* Sr4YMo5N8 (space group Immm): ML-r2SCAN meta-GGA shear modulus 74 GPa
* ZnBe3Te4 (space group P-43m), Sb on Te's site, in the growth that favours it most: ML-r2SCAN with HSE06 band edges (remark: further charges may be stable) formation energy with Fermi level in mid gap 0.4 eV